# ML estimates for real and hypothetical materials (not calculations)

According to ML-r2SCAN with HSE06 band edges, ReB2 on SiGe(001) (remark: this method failed a lab check) has an n-type SBH of 0.7 eV.
At the ML-r2SCAN with hybrid band edges level, an amorphous B₀.₉Zn₀.₁O₁.₄₅/1L MoS₂ stack (remark: a learned potential made the glass; this method failed a lab check) shows a conduction band offset (CBO, B₀.₉Zn₀.₁O₁.₄₅ minus MoS₂) of 3.1 eV.
At the ML-r2SCAN+rVV10 with HSE06 band edges level, a Ba(110)/BaO-terminated BaZrO₃(001) (cubic perovskite structure) stack shows an n-type SBH of 0.2 eV.
According to an ML model of a learned potential, tantalum silicon scandium oxynitride glass (Si/(Ta+Si+Sc) = 0.32, Sc/(Ta+Si+Sc) = 0.2, N/(N+O) = 0.2) has a density ρ of 5.5 g/cm³.
At the ML-r2SCAN+rVV10 with HSE06 band edges level, a vacancy on the Ba sublattice in tetragonal Ba₂OTe in P4/nmm (defect formation energy minimized over growth conditions) (remark: further charges may be stable) shows a formation energy (EF = Eg/2) of 1.6 eV.
At the ML-r2SCAN+rVV10 level, Si₀.₄₆Al₀.₄₄Zr₀.₁O₁.₇₈ glass (remark: a learned potential made the glass) shows a formation energy of -3.1 eV per atom.
At the ML model of a dielectric-dependent hybrid + spin-orbit coupling level, β-Al0.25In0.5Ga1.25O3/β-Al0.25Ga1.75O3 on β-Ga2O3(−201) (remark: this method failed a lab check) shows a valence band offset (β-Al₀.₂₅In₀.₅Ga₁.₂₅O₃ relative to β-Al₀.₂₅Ga₁.₇₅O₃) of 0.4 eV.
At the ML-RPBE level, the (017) surface of orthorhombic NbCo₂Ni₄ in Immm shows an OH adsorption energy using the revised PBE functional of Hammer, Hansen and Nørskov of -0.8 eV.
According to ML-r2SCAN with HSE06's shift, tantalum silicon oxynitride glass (Si/(Ta+Si) = 0.08, N/(N+O) = 0.06) (remark: a learned potential made the glass; this method failed a lab check) has an estimated Tauc optical gap of 4.3 eV.
According to ML-r2SCAN+rVV10, the (213̄0) surface of hexagonal Y₆PdSb₂ in P6̄2m has an electron work function of 3.2 eV.
According to ML-r2SCAN+rVV10, Zr2In9As5F26 in C2 has an effective mass of holes of 2.5 m0.
At the ML model of a learned potential level, amorphous Ge37Sb20Se11Te32 shows a density ρ of 5.4 g/cm³.
At the ML-HSE06 level, amorphous Sr57La23S20 oxide (remark: a learned potential made the glass) shows an estimated bandgap with tail states of 4.6 eV.
At the ML-r2SCAN+rVV10 level, monolayer GaTe on MoSi2(110) shows an unrelaxed interfacial cleavage energy of 0.8 J/m².
According to ML-r²SCAN, the (041) surface of CaGe in Cmcm has an electron work function of 3.0 eV.
At the ML-RPBE level, the (001) surface of Hf6Zr2Mn3Pd9 in I4/mmm shows an Ead of O using RPBE of -1.7 eV.
At the ML-r2SCAN+rVV10 level, hexagonal Tl₃Os₂Br₉ in P6₃/mmc shows an electron effective mass of 4 m0.
According to ML-r2SCAN and r2SCAN+rVV10, orthorhombic AlAsS₄ in I222 has a low-frequency dielectric constant of 5.7.
According to ML-r2SCAN+rVV10 with HSE06 band edges, Tm substituting for W in trigonal HfW₃O₈ in P3m1 (defect formation energy minimized over growth conditions) (remark: further charges may be stable) has a formation energy (EF = Eg/2) of 2.3 eV.
At the ML-r2SCAN+rVV10 level, PbMn2Br6 in R-3m shows an effective mass of holes of 2.5 m0.
According to ML-HSE06, the (0001) surface of trigonal Rb₃Bi₂Cl₆F₃ in P3̄m1 (from the bulk band edges) has an ionization potential (IP) of 6.9 eV.
According to ML-r²SCAN, a crystalline Sr electrode on amorphous Al₂O₃, interfacial oxygen 2 nm⁻² (remark: a learned potential made the glass) has a work of separation with slabs frozen at the interface geometry of 2.7 J/m².
At the ML-r2SCAN+rVV10 level, amorphous Hf81La11Si8 oxynitride with 44% N (remark: a learned potential made the glass) shows a density ρ of 9.0 g/cm³.
According to ML-r²SCAN, monoclinic Co₁₆Al₁₄SiNi in Cm has an estimated band-gap energy of 0.0 eV.